Calculated results with some random noise added

A nearest-neighbor pair of the Sr vacancy and F replacing an O atom in tetragonal SrTiO3 was studied in approximate HSE06 (remark: sensitive to the host's soft mode; the perfect host can distort, which the reference lacks; the host may rearrange around F_O–v_Sr(+2); a lower state of F_O–v_Sr(+2) may be missing; the host may rearrange around v_Sr(0)), where its energy released by the reaction F_O(+1) + v_Sr(0) + h⁺ → F_O–v_Sr(+2) equals 0.49 eV.
Within approximate HSE06, the C-on-N substitution next to B at a site normally held by N in h-BN [P63/mmc] is found to have a charge-neutral pair binding energy of 0.68 eV.
Zr on Si's site next to a vacancy of Si in alpha-quartz SiO2 [P3221] was studied in approximate HSE06 (remark: Zr_Si–v_Si(-2) can rearrange into a lower defect; Zr_Si–v_Si(-2) may not be converged; Zr_Si–v_Si can rearrange into a lower defect; the host may rearrange around v_Si(-2)), where its complex binding energy for total charge -2 equals 2.64 eV.
The +1 state of H on interstitial sites in GeO2 [P42/mnm] (rutile) was studied in approximate r2SCAN, where its migration barrier (along [0 0 1]) equals 0.58 eV.
Within approximate HSE06, the first-neighbour pair formed by Zn occupying one Ga site and the F_N substitutional defect in wurtzite GaN [P63mc] is found to have a Fermi-level-dependent binding energy at the conduction band's bottom of 0.85 eV.
A F atom occupying a S site next to O on the S site in bulk 2H-MoS2 was studied in approximate HSE06, where its neutral binding energy equals 0.55 eV.
Within approximate HSE06, Sc on Hf's site next to Sr on Hf's site in Hf0.5Zr0.5O2 in hafnia's polar orthorhombic form, with Hf and Zr in alternate (001) planes (remark: the host may rearrange around Sc_Hf–Sr_Hf(+1); the host may rearrange around Sr_Hf(+1)) is found to have a complex binding energy for total charge +1 of 0.24 eV.
Within approximate HSE06, the Cl_O–V_O complex, q = +3 in SnO [P4/nmm] (tetragonal) (remark: The lowest form's or the saddle's largest moves, in the smaller cell and then in HSE06, add up to over 0.8 Å, so HSE06's value is less sure) is found to have a migration energy (within the (0 0 1) plane) of 0.75 eV.
Within approximate HSE06, the V_O defect paired with a single Si vacancy at nearest-neighbour distance in HfSiO4 [I41/amd] (remark: the host may rearrange around v_O–v_Si(-4); v_O–v_Si(-4) may not be converged; v_O–v_Si can rearrange into a lower defect) is found to have a -3/-4 charge-state transition energy above the VBM of 6.77 eV.
Substitutional Sr on the Hf site and interstitial Cu on neighbouring sites in monoclinic HfO2 [P21/c] was studied in approximate HSE06, where its binding energy (positive if they attract) (Sr_Hf(-1) + Cu_i(+2) → Sr_Hf–Cu_i(+1)) equals 1.32 eV.
A vacancy left by a missing As atom and an empty Ga lattice site on neighbouring sites in zinc-blende GaAs was studied in approximate HSE06 (remark: v_As can rearrange into a lower defect; v_Ga can rearrange into a lower defect), where its neutral complex dissociation energy equals 2.98 eV.
The C_Al-Ga_Al complex in α-Al2O3 was studied in approximate HSE06, where its binding energy when E_F lies at mid-gap equals 0.16 eV.
Interstitially diffusing S with charge 0 in MgO [Fm-3m] (rock-salt) was studied in approximate r2SCAN, where its rate-limiting migration barrier (in all three dimensions) equals 1.13 eV.
One As atom in place of a host Ge atom in the first coordination shell of the Ge monovacancy in α-Ge was studied in approximate HSE06, where its -1/-2 level relative to the VBM equals 0.51 eV.
Within approximate HSE06, substitutional sulfur on the arsenic sublattice beside beryllium substituting for gallium in CuAu-type InGaAs2 (an ordered alloy) is found to have a binding energy at E_F = the conduction band's bottom of 0.43 eV.
Within approximate HSE06, the Ge_Zr-Mg_Zr complex in monoclinic ZrO2 is found to have a binding energy (positive if they attract) (Fermi level at the conduction band's bottom) of -0.82 eV.
Zn on Ga's site next to a vacancy of Sb in zinc-blende GaSb was studied in approximate HSE06 (remark: v_Sb can rearrange into a lower defect), where its binding energy of the neutral pair equals 1.66 eV.
A complex of a N_Si substitution and an extra, interstitial C atom in diamond cubic Si was studied in approximate HSE06, where its complex binding energy for total charge -1 equals 3.53 eV.
Within approximate HSE06, a Hf_Si substitution next to a vacancy on the N site in beta-Si3N4 [P63/m] is found to have a thermodynamic +3/+1 level above the valence band of 0.35 eV.
Within approximate HSE06, the O interstitial directly beside a single Mo atom replacing In in bixbyite In2O3 is found to have a pair binding energy for a Fermi level at the conduction band's bottom of 2.17 eV.
The 1NN complex of a single H interstitial with the Ge monovacancy in SiGe, ordered as zinc blende (the real alloy is random) was studied in approximate HSE06 (remark: v_Ge–H_i(0) can rearrange into a lower defect; v_Ge(-1) can rearrange into a lower defect), where its binding energy (positive if they attract) (v_Ge(-1) + H_i(+1) → v_Ge–H_i(0)) equals 2.47 eV.
Within approximate HSE06, chlorine replacing a tellurium atom beside silver on the cadmium site in zinc-blende CdTe [F-43m] is found to have a charge-neutral pair binding energy of 1.86 eV.
Within approximate HSE06, substitutional Ag on the Zn sublattice next to substitutional Si on the Zn sublattice in wurtzite ZnO [P63mc] is found to have a binding energy (positive if they attract) (Ag_Zn(0) + Si_Zn(+2) → Ag_Zn–Si_Zn(+2)) of 0.4 eV.
Mg hopping via vacancies in Cu [Fm-3m] (fcc, on Cu's site, paired with a vacancy of Cu) was studied in approximate r2SCAN, where its kinetic barrier to long-range diffusion (in all three dimensions) equals 1.17 eV.